Surrogate-model predictions

* Th3N4(0001) [R-3m]/Ca3VN3(010) [Cmcm]: ML-predicted r²SCAN+rVV10 work of separation 1.13 J/m²
* VIr3(111) [Pm-3m]/Sr2Si(100) [Pnma]: ML-predicted r²SCAN+rVV10 (remark: this method failed a lab check: work of separation) work of separation 1.68 J/m²